# Machine-learning estimates

We ran ML-r²SCAN+rVV10 on UO$_{8}$P$_{2}$ (C2/m) and found that its E$_{form}$ is -2.71 eV per atom.

We ran ML-r²SCAN on the (013) surface of Hf3Ti4As4 (Immm) and found that its work function φ is 3.73 eV.